Machine-learning estimates, not calculations

## Fm-3m ErAs(100) on Fd-3m Pd13Te3(100)
estimated r²SCAN+rVV10 results
work of separation: 2.19 J m⁻²